Rough figures, taken from calculations and perturbed at random

[approximate HSE06] bixbyite In2O3, fluorine interstitial beside a N_O substitution (remark: N_O–F_i(+1) can rearrange into a lower defect; the host may rearrange around N_O–F_i(+1); N_O–F_i(0) can rearrange into a lower defect; the host may rearrange around N_O–F_i(0); N_O–F_i can rearrange into a lower defect): E_C − ε(+1/0) = 0.36 eV